ML-r2SCAN+rVV10 shifted to the HSE06 gap predicts that triclinic C14H14CuBr4O6 [P-1] has a birefringence at long wavelengths of 0.261.
ML-r²SCAN gives monoclinic Cu5Ti [C2/m] an interband ε2 (0.5 eV) of 48.